Machine-learning estimates.

| Formula | Symmetry | Functional | Cohesive energy [eV/atom] |
|---|---|---|---|
| ZrRhGa | Pmma | ML-DFT (r2SCAN) | 5.51 |
| Ca2ScIr3Ge4 | P-4m2 | ML-DFT (r2SCAN) | 5.23 |
| SrNi3GaSe4 | P2_1/c | ML-DFT (r2SCAN) | 3.92 |
| Ca5Cs2N2 | C2/m | ML-r2SCAN+rVV10 | 2.95 |
| NiIr | Pm-3m | ML-DFT (r2SCAN) | 5.81 |
| Ba2SnMo2Ni4 | I4/mmm | ML-DFT (r2SCAN) | 4.17 |
| Ti4Os7IrSi4 | P-43m | ML-DFT (r2SCAN) | 7.07 |
| Ti4VIr3Rh6Au5 | Ima2 | ML-DFT (r2SCAN) | 5.51 |
| Cs10Rb4U5Bi6O30 | C2/c | ML-r2SCAN+rVV10 | 4.92 |
| TlLiPaCl6 | P-6m2 | ML-r2SCAN+rVV10 | 4.08 |
| GeSeS | C2/m | ML-r2SCAN+rVV10 | 3.60 |
| MgGa4S7 | P-3m1 | ML-r2SCAN+rVV10 | 3.88 |
| Ga8Si | Pma2 | ML-DFT (r2SCAN) | 2.94 |
| K3MoO3F3 | R3 | ML-DFT (r2SCAN) | 4.62 |
| Yb2V2Fe15P8 | P63/mmc | ML-DFT (r2SCAN) | 4.56 |
| Mg2YSnN | P4/mmm | ML-DFT (r2SCAN) | 4.00 |
| Ba2SrRuO6 | I4/m | ML-DFT (r2SCAN) | 5.27 |
| Cd(HSO4)2 | P21/c | ML-DFT (r2SCAN) | 3.99 |
| Mg2Rh3Sn | Cmmm | ML-DFT (r2SCAN) | 4.47 |
| Hf3Ge2Ga3 | P-62m | ML-DFT (r2SCAN) | 4.91 |
| LaRu2Sn5 | Immm | ML-DFT (r2SCAN) | 4.45 |
| Cs2UAs2O9 | Pmmn | ML-DFT (r2SCAN) | 4.95 |
| Mg2Mn6SiTe12O48 | Fdd2 | ML-DFT (r2SCAN) | 4.12 |
| Ca6AsTe5 | P3m1 | ML-r2SCAN+rVV10 | 4.10 |
| Cs2Ca2Hg3 | I4/mmm | ML-r2SCAN+rVV10 | 1.67 |
| K7CuAu4O2 | Immm | ML-DFT (r2SCAN) | 2.73 |
| Mg2MoNi9 | R3m | ML-DFT (r2SCAN) | 4.33 |
| Y2O2S | Pca2_1 | ML-DFT (r2SCAN) | 6.84 |
| ScTa3(PO4)6 | R3 | ML-DFT (r2SCAN) | 6.26 |
| CaCuAu3 | P-3c1 | ML-DFT (r2SCAN) | 3.70 |
| Ba2La4Mg2SbAs5 | R3 | ML-r2SCAN+rVV10 | 4.51 |
| LiMgNbO4 | P4_122 | ML-DFT (r2SCAN) | 5.86 |